WO2 (space group P42/mnm), Tm on W's site / ML-DFT-HSE06 (remark: further charges may be stable; 4f levels left out) / transition level above valence band (0/-1) 0.2 eV
Rb2TlGaS4 (space group I-42m), In on Ga's site / ML-DFT-HSE06 (remark: further charges may be stable) / transition level above valence band (0/-1) 2.8 eV
BaS3 (space group P-421m), interstitial H / ML-DFT-HSE06 (remark: further charges may be stable) / transition level above valence band (0/-1) 1.1 eV
ordered ZnGa0.5Al0.5Te2 (space group I-4, no. 82), Al vacancy defect (VAl) / ML-r²SCAN+rVV10 with HSE06 band edges (remark: further charges may be stable) / transition level above valence band (0/-1) 0.2 eV
Mg3CdTe4 (space group P-4m2), Li on Mg's site / ML-r²SCAN+rVV10 with HSE06 band edges (remark: further charges may be stable) / transition level above valence band (0/-1) 0.5 eV
LaNbO4 (lanthanum niobate) (space group P21/c, no. 14), W substitutional on Nb (WNb) / ML-r²SCAN with HSE06 band edges (remark: further charges may be stable) / transition level above valence band (0/-1) 4.4 eV
Be2GeO4 (space group Pnma, no. 62), Sc substitutional on Be (ScBe) / ML-DFT-HSE06 (remark: further charges may be stable) / transition level above valence band (0/-1) 5.1 eV
Sm2Ti2O5S2 (space group I4/mmm, no. 139), Cl substitutional on O (ClO) / ML-r²SCAN with HSE06 band edges (remark: further charges may be stable; 4f levels left out) / transition level above valence band (0/-1) 2.1 eV
K2UO4 (space group I4/mmm), Sm on U's site / ML-DFT-HSE06 (remark: further charges may be stable; 4f levels left out) / transition level above valence band (0/-1) 1.3 eV
Bi2GaTiVO9 (space group Cm, no. 8), O self-interstitial (O_{i}) / ML-r²SCAN with HSE06 band edges (remark: further charges may be stable) / transition level above valence band (0/-1) 1.6 eV
BaSr2MgSi2O8 (space group P-3m1, no. 164), Al substitutional on Si (AlSi) / ML-DD-RSH-CAM (remark: further charges may be stable) / transition level above valence band (0/-1) 2.4 eV
GaAlN2 (space group P3m1), Mn on Ga's site / ML-DFT-HSE06 (remark: further charges may be stable) / transition level above valence band (0/-1) 2.1 eV
KTlSiSe3 (space group C2/m, no. 12), Sb substitutional on Se (SbSe) / ML-r²SCAN with HSE06 band edges (remark: further charges may be stable) / transition level above valence band (0/-1) 1.2 eV
V2Ge2O9 (space group P21/c, no. 14), antisite vanadium on the Ge sublattice / ML-DD-RSH-CAM (remark: further charges may be stable) / transition level above valence band (0/-1) 2.6 eV
GeIrTe (space group P21, no. 4), Cl substitutional on Te (ClTe) / ML-r²SCAN with HSE06 band edges (remark: further charges may be stable) / transition level above valence band (0/-1) 0.7 eV
BaAsSe3 (space group P21/c), O on Se's site / ML-DFT-HSE06 (remark: further charges may be stable) / transition level above valence band (0/-1) 2.2 eV
Ga7AlSb8 (space group F-43m), V on Ga's site / ML-DFT-HSE06 (remark: further charges may be stable) / transition level above valence band (0/-1) 0.6 eV
CsCuPTe2Se (space group P21/c, no. 14), C substitutional on P (CP) / ML-r²SCAN+rVV10 with HSE06 band edges (remark: further charges may be stable) / transition level above valence band (0/-1) 0.5 eV
KCu2NbTe4 (space group Ama2), K vacancy / ML-r²SCAN+rVV10 with HSE06 band edges (remark: further charges may be stable) / transition level above valence band (0/-1) 0.0 eV
MgBeSn2P4 (space group I-4, no. 82), Zn substitutional on Be (ZnBe) / ML-r²SCAN with HSE06 band edges (remark: further charges may be stable) / transition level above valence band (0/-1) 2.1 eV
Sr3P2 (strontium phosphide) (space group C2/m, no. 12), C substitutional on P (CP) / ML-DD-RSH-CAM (remark: further charges may be stable) / transition level above valence band (0/-1) 1.6 eV
Mg3Al14O24 (space group Cm, no. 8), N substitutional on O (NO) / ML-DFT-HSE06 (remark: further charges may be stable) / transition level above valence band (0/-1) 1.6 eV
Ba2SrTeO6 (space group R-3, no. 148), N substitutional on O (NO) / ML-DD-RSH-CAM (remark: further charges may be stable) / transition level above valence band (0/-1) 3.8 eV
CsErCdTe3 (space group Cmcm, no. 63), Mg substitutional on Er (MgEr) / ML-DFT-HSE06 (remark: further charges may be stable; 4f levels left out) / transition level above valence band (0/-1) 0.2 eV
SrBe2N2 (space group I4/mcm, no. 140), C substitutional on N (CN) / ML-DFT-HSE06 (remark: further charges may be stable) / transition level above valence band (0/-1) 1.8 eV
Ag3S2O7 (space group P-1, no. 2), H at an interstitial site (H_{i}) / ML-r²SCAN with HSE06 band edges (remark: further charges may be stable) / transition level above valence band (0/-1) 2.2 eV
L-Mg2NF, C substitutional on N (CN) / ML-DFT-HSE06 (remark: further charges may be stable) / transition level above valence band (0/-1) 1.7 eV
MgZn2Se3 (space group Cc), Al on Zn's site / ML-r²SCAN+rVV10 with HSE06 band edges (remark: further charges may be stable) / transition level above valence band (0/-1) 2.9 eV
Mg3ZnS4 (space group P-43m), Ir on Zn's site / ML-r²SCAN with HSE06 band edges (remark: further charges may be stable) / transition level above valence band (0/-1) 3.1 eV
CdTe (cadmium telluride) (space group F-43m, no. 216), Cu substitutional on Cd (CuCd) / ML-DFT-HSE06 (remark: further charges may be stable) / transition level above valence band (0/-1) 0.3 eV
C11H4O3S2 (space group P21, no. 4), O vacancy defect (VO) / ML-DD-RSH-CAM (remark: further charges may be stable) / transition level above valence band (0/-1) 2.9 eV
LiKS (space group I4/mmm, no. 139), K self-interstitial (K_{i}) / ML-DFT-HSE06 (remark: further charges may be stable) / transition level above valence band (0/-1) 4.0 eV